# Estimates from a network trained on simulations

We ran an ML model of a dielectric-dependent hybrid+SOC on the β-Al0.5In0.25Ga1.25O3/β-(AlxGa1−x)2O3 (x = 0.625) interface on β-Al0.75In0.25GaO3(010) (remark: this method failed a lab check) and found that its E_c(β-Al1.25Ga0.75O3) - E_c(β-Al0.5In0.25Ga1.25O3) is 1.07 eV.
We ran an ML model of a dielectric-dependent hybrid+SOC on the sodium niobate/lead titanate interface on SrTiO3(001) (remark: this method failed a lab check) and found that its E_c(PbTiO3) - E_c(NaNbO3) is 0.19 eV.
When the β-AlInxGa1−xO3 (x = 0.5)/β-AlInxGa1−xO3 (x = 0.25) interface on β-Al0.25Ga1.75O3(−201) is calculated with an ML model of a dielectric-dependent hybrid+SOC (remark: this method failed a lab check), the E_c(β-AlIn0.25Ga0.75O3) - E_c(β-AlIn0.5Ga0.5O3) is 0.36 eV.
We ran an ML model of a dielectric-dependent hybrid+SOC on the β-Al0.5In0.25Ga1.25O3/β-(AlxGa1−x)2O3 (x = 0.375) interface on β-Al1.5In0.25Ga0.25O3(010) (remark: this method failed a lab check) and found that its E_c(β-Al0.75Ga1.25O3) - E_c(β-Al0.5In0.25Ga1.25O3) is 0.62 eV.
When β-Al0.75In0.25GaO3/β-Al1.5Ga0.5O3 on β-LuInO3(001) is calculated with an ML model of a dielectric-dependent hybrid+SOC (remark: this method failed a lab check), the E_c(β-Al1.5Ga0.5O3) - E_c(β-Al0.75In0.25GaO3) is 0.71 eV.
We ran an ML model of a dielectric-dependent hybrid+SOC on BiAl0.25Sc0.75O3/CaSnO3 on Na0.5Ag0.5SbO3(001) (remark: this method failed a lab check) and found that its E_c(CaSnO3) - E_c(BiAl0.25Sc0.75O3) is 0.11 eV.
When BaZrO3/YInO3 on PbSnO3(001) is calculated with an ML model of a dielectric-dependent hybrid+SOC (remark: this method failed a lab check), the E_c(YInO3) - E_c(BaZrO3) is -0.05 eV.
When the β-Al1.25In0.5Ga0.25O3/β-Ga2O3 interface on β-Ga2O3(−201) is calculated with an ML model of a dielectric-dependent hybrid+SOC (remark: this method failed a lab check), the E_c(β-Ga2O3) - E_c(β-Al1.25In0.5Ga0.25O3) is -0.63 eV.
When LaLuO3/KNbO3 on PbSnO3(001) is calculated with an ML model of a dielectric-dependent hybrid+SOC (remark: this method failed a lab check), the E_c(KNbO3) - E_c(LaLuO3) is -3.95 eV.
When the β-AlInxGa1−xO3 (x = 0.25)/β-Al1.25In0.5Ga0.25O3 interface on β-Al0.25Ga1.75O3(−201) is calculated with an ML model of a dielectric-dependent hybrid+SOC (remark: this method failed a lab check), the E_c(β-Al1.25In0.5Ga0.25O3) - E_c(β-AlIn0.25Ga0.75O3) is -0.02 eV.
We ran an ML model of a dielectric-dependent hybrid+SOC on the LaInxY1−xO3 (x = 0.5)/lanthanum scandate interface on NdScO3(001) (remark: this method failed a lab check) and found that its E_c(LaScO3) - E_c(LaIn0.5Y0.5O3) is -0.16 eV.
When the lanthanum scandate/PbZrxTi1−xO3 (x = 0.25) interface on LaScO3(001) is calculated with an ML model of a dielectric-dependent hybrid+SOC (remark: this method failed a lab check), the E_c(PbZr0.25Ti0.75O3) - E_c(LaScO3) is -2.75 eV.
When β-AlIn0.25Ga0.75O3/β-Al2O3 on β-In0.5Ga1.5O3(−201) is calculated with an ML model of a dielectric-dependent hybrid+SOC (remark: this method failed a lab check), the E_c(β-Al2O3) - E_c(β-AlIn0.25Ga0.75O3) is 0.99 eV.
When the SrxPb1−xTiO3 (x = 0.5)/potassium niobate interface on KTa0.5Sb0.5O3(001) is calculated with an ML model of a dielectric-dependent hybrid+SOC (remark: this method failed a lab check), the E_c(KNbO3) - E_c(Sr0.5Pb0.5TiO3) is -0.61 eV.
We ran an ML model of a dielectric-dependent hybrid+SOC on the β-(InxGa1−x)2O3 (x = 0.125)/β-AlGaO3 interface on β-Al0.75Ga1.25O3(001) (remark: this method failed a lab check) and found that its E_c(β-AlGaO3) - E_c(β-In0.25Ga1.75O3) is 1.18 eV.
When the La0.5Bi0.5Al0.75In0.25O3/LaAlxSc1−xO3 (x = 0.5) interface on KNbO3(001) is calculated with an ML model of a dielectric-dependent hybrid+SOC (remark: this method failed a lab check), the E_c(LaAl0.5Sc0.5O3) - E_c(La0.5Bi0.5Al0.75In0.25O3) is 1.70 eV.